compound; space group; case; method; surface energy [J/m²]
Ag3NbSe4; I41/amd; (100) surface; ML-r2SCAN+rVV10; 0.3
In4Sr2Ba2Se5O5 (1-10) surface; P-1; -; ML-r2SCAN+rVV10; 0.6
Al9Ag2Ca3 (001) surface; Immm; -; ML-DFT (r2SCAN); 1.0
SnAuRb2 (110) surface; I-42m; -; ML-DFT (r2SCAN); 0.2
CeRb2Cl6 (10-12) surface; P-3m1; -; ML-r2SCAN+rVV10; 0.2
Al2P2Se6 (10-10) surface; R3; -; ML-r2SCAN+rVV10; 0.3
Cd5TeS4; I-4; (100) surface; ML-DFT (r2SCAN); 0.5
Nb12Ta6Zr3As6N13 (212) surface; P1; -; ML-DFT (PBEsol); 2.1